ML-DFT-r2SCAN predicts that the (0001) face of Al2 Ba2 Ir1 (R-3m, #166) has a surface energy per unit area of 0.27 J m⁻².
ML-DFT-r2SCAN predicts that In1 La3 Ni1 (P6_3/mmc, #194) has a modulus of rigidity (G) of 16.8 GPa.
ML-DFT-r2SCAN gives a Rh3Si/amorphous ZrO2 stack (remark: a learned potential made the glass; this method failed a lab check) an effective work function of the metal on the dielectric of 4.57 eV.
ML-DFT-HSE06 gives a silicon monovacancy (VSi) in Cu12 S17 Se3 Si6 Zn2 (Cmc2_1, #36) (remark: further charges may be stable) a charge-state transition level (0/-) referenced to the VBM of 0.47 eV.
ML-HSE06 + spin-orbit coupling predicts that an In0.8125Ga0.1875As0.5P0.5/In0.25Al0.75As0.875P0.125 heterostructure, pseudomorphic on GaAs(001) (remark: this method failed a lab check) has a conduction band offset ΔE_c (positive if lower in In0.8125Ga0.1875As0.5P0.5) of 0.52 eV.
ML-r2SCAN+rVV10 gives C6H6GaNO8Se (P-1) an average electron effective mass of 9.0 mₑ.
ML-DFT-r2SCAN predicts that the (10-1) surface of Hf2Mn7 (C2/m) has a surface energy per unit area of 2.05 J m⁻².
ML-r2SCAN+rVV10 predicts that Ca5Te7 (P-1) has a modulus of rigidity (G) of 17.6 GPa.
ML-DFT-r2SCAN gives Mg2 P2 Zn1 (P3m1, #156) an isotopically pure average lattice thermal conductivity at 300 K (r2SCAN, BTE) of 2.27 W/(m K).
ML-r2SCAN+rVV10 gives the (110) surface of KLiPaS3 (Cmcm) a surface energy per unit area of 0.56 J m⁻².
ML-DFT-r2SCAN predicts that the (0 1 1) face of Al2 Ba3 Ge2 (Immm, #71) has a surface energy per unit area of 0.65 J m⁻².
ML-r2SCAN+rVV10 with HSE06 band edges predicts that the NbS2–ML MoSSe (Se side down) interface (remark: this method failed a lab check) has an n-type SBH of 1.84 eV.
ML-r2SCAN+rVV10 predicts that an I4_1/a SrWO4(112)/R-3m YOF(01-12) junction (remark: this method failed a lab check) has an ideal work of separation of 1.12 J m⁻².
ML-DFT-r2SCAN predicts that MnAu6Sn (C2/m) has an electrical resistivity at 300 K of 15.8 μΩ-cm.
ML-DFT-r2SCAN gives an ErZn12/InAlP2(110) Schottky junction an interface energy E_int of 0.62 J m⁻².
ML-HSE06 + spin-orbit coupling gives an InP0.6875As0.3125/In0.75Al0.1875Ga0.0625As0.75Sb0.25 heterostructure, pseudomorphic on AlP0.375Sb0.625(110) (remark: this method failed a lab check) a valence band offset ΔE_v (positive if lower in In0.75Al0.1875Ga0.0625As0.75Sb0.25) of -0.58 eV.
ML-DFT-HSE06 predicts that the (0 0 1) face of K3 O4 Pa1 (Cmmm, #65) (from the bulk band edges) has an IP of 2.84 eV.
ML-r2SCAN+rVV10 predicts that Mg3Ge2O5(OLi)4 in bilayer form (remark: this method failed a lab check) has a W_sep of 0.335 J m⁻².
ML-r2SCAN+rVV10 with HSE06 band edges gives Fd-3m MgAl2O4(100) grown on Pnma Sb2Se3(101) a valence band offset ΔE_v (positive if lower in Sb2Se3) of -3.07 eV.
ML-r2SCAN+rVV10 with HSE06 band edges gives an oxygen substitutional on sulfur (OS) in scandium sesquisulfide (Pnma, #62) (defect formation energy minimized over growth conditions) (remark: further charges may be stable) a formation energy ΔE_f with the Fermi level at the center of the bandgap of 0.98 eV.
ML-r2SCAN+rVV10 gives amorphous Ge14Se53Si33 (remark: a learned potential made the glass) an energy of formation ΔE_f of -0.26 eV per atom.
ML-DFT-r2SCAN predicts that Pt9 Y2 Zn1 (P4/mmm, #123) has an incompressibility of 200 GPa.
ML-DFT-r2SCAN gives Ir2 Y2 Zn3 (C2/m, #12) an incompressibility of 112 GPa.
ML-DFT-HSE06 predicts that Au2 Co1 F8 (P2_1/c, #14) has an estimated bandgap of 3.00 eV.